Machine-learning estimates, not calculations

ZnO [P63mc], -1 state of La(Zn) diffusing via V(Zn), wurtzite; ML-r2SCAN; diffusion barrier 1.64 eV
CdTe [F-43m], Si_i [0], zinc-blende; ML-predicted r2SCAN; diffusion barrier 0.57 eV
Ge, interstitially diffusing Re in charge state +3, diamond-cubic; ML-r2SCAN; migration enthalpy 1.17 eV
GeO2 [P42/mnm], carbon migration by the vacancy mechanism, rutile, on O's site, paired with a vacancy of O, charge 0; surrogate r2SCAN; energy barrier for diffusion (excluding formation) 2.89 eV
C, +2 state of interstitially diffusing Ti, diamond-cubic; surrogate HSE06; activation energy for migration 2.27 eV
Ir, W substituting Ir and migrating via a Ir vacancy, fcc; ML-r2SCAN; migration barrier 2.6 eV
bulk 2H-WSe2, Lu atom at an interstitial site in charge state +1; ML-r2SCAN; migration barrier 1.72 eV
Cu2O [Pn-3m], K migration by the interstitial mechanism, cuprite, charge +1; surrogate r2SCAN; activation energy for migration 0.23 eV
BAs [F-43m], K migration by the vacancy mechanism, zinc-blende, on B's site, paired with a vacancy of B, charge -3; estimated r2SCAN; migration energy 3.61 eV
YF3, Fe_int in the +1 charge state, orthorhombic; ML-estimated r2SCAN; migration energy 1.15 eV
Sc2O3 [Ia-3], rhenium migration by the interstitial mechanism, bixbyite, charge +1; estimated r2SCAN; migration barrier 2.36 eV
4H-SiC, N_Si + V_Si complex, q = 0; ML-HSE06; rate-limiting migration barrier 6.49 eV